Machine-learning estimates, not calculations

SiGe, ordered as zinc blende (the real alloy is random), mobile interstitial Bi carrying total charge +1 by ML-predicted HSE06 => hopping barrier for long-range diffusion 1.47 eV
cubic BAs in F-43m, B interstitial paired with one Mg atom in place of a host B atom at nearest-neighbour distance by ML-HSE06 (remark: shallow levels aren't counted) => transition level for -1/-2 relative to the VBM 1.82 eV